# Machine-learning estimates for known or invented materials (not calculations)

| Formula | Functional | Remark | Φ<sub>Bn</sub> [eV] |
|---|---|---|---|
| P4/mbm Nb<sub>3</sub>B<sub>2</sub>(110) on top of I4/mcm Ba<sub>3</sub>TiS<sub>5</sub>(001) | ML-r²SCAN+rVV10 with HSE06 band edges | this method failed a lab check | 0.31 |
| Fd-3m TiW(111) [bcc (111)] on top of Fm-3m CdF<sub>2</sub>(111) | ML-r²SCAN+rVV10 with HSE06 band edges | this method failed a lab check | 0.24 |
| P6<sub>2</sub>22 TaGe<sub>2</sub>(10-11) on top of R3c BiFeO<sub>3</sub>(11-20) | ML-r²SCAN+rVV10 with HSE06 band edges | this method failed a lab check | 1.11 |
| P6<sub>3</sub>/mmc Hf(10-11) on top of P4/nmm PrOBr(001) | ML-r²SCAN+rVV10 with HSE06 band edges | this method failed a lab check; 4f levels left out | 1.20 |
| Pm-3m TbMg(111) on top of Pca2<sub>1</sub> HfO<sub>2</sub>(110) | ML-r²SCAN+rVV10 with HSE06 band edges | this method failed a lab check; 4f levels left out | 1.30 |
| Pnma Ru<sub>2</sub>Si(001) on top of I-4 ZnAl<sub>2</sub>Se<sub>4</sub>(100) | ML-r²SCAN+rVV10 with HSE06 band edges | this method failed a lab check | 1.86 |
| I4/m Nb<sub>5</sub>Se<sub>4</sub>(100) on top of P2<sub>1</sub>/c As<sub>2</sub>Se<sub>3</sub>(010) | ML-r²SCAN+rVV10 with HSE06 band edges | this method failed a lab check | 0.81 |
| P63/mmc Ru2B3(10-11) on I-42m Cu2ZnGeSe4(001) | ML-r²SCAN+rVV10 with HSE06 band edges | this method failed a lab check | 0.22 |
| P6/mmm NdGa<sub>2</sub>(10-11) on top of Fm-3m CaO(100) | ML-r²SCAN+rVV10 with HSE06 band edges | this method failed a lab check; 4f levels left out | 1.94 |
| I4/mmm MoSi<sub>2</sub>(001) on top of Fm-3m CaO(100) | ML-r²SCAN+rVV10 with HSE06 band edges | this method failed a lab check | 2.13 |
| P6/mmm LaCu<sub>2</sub>(10-11) on top of F-43m SiGe(110) | ML-r²SCAN+rVV10 with HSE06 band edges | this method failed a lab check | 0.78 |
| P6<sub>3</sub>/mmc Dy(10-11) on top of Pnma SrY<sub>2</sub>O<sub>4</sub>(001) | ML-r²SCAN+rVV10 with HSE06 band edges | this method failed a lab check; 4f levels left out | 0.65 |